Formula & Symmetry & Functional & Resistivity times mean free path along best axis [×10⁻¹⁶ Ω m²] \\
\hline
Fe2 P4 Sr1 & I4/mmm & ML-r2SCAN & 19.5 \\
C1 Mn4 O1 Te2 & P2/m & ML-r2SCAN & 27.0 \\
Ba1 Ge1 Pd2 Sn1 & P-1 & ML-r2SCAN & 16.3 \\
Hf1 Sc1 Sn1 & P4/nmm & ML-r2SCAN & 18.9 \\
Ga1 Hg3 La3 Pd1 Th1 & P-1 & ML-r2SCAN & 21.8 \\
Zn3Ni5 & P-1 & ML-r2SCAN & 10.2 \\
Fe8 La1 O28 Sr11 & Pmm2 & ML-r2SCAN+U & 46.5 \\
La1 Pd2 Sb2 & P4/nmm & ML-r2SCAN & 17.6 \\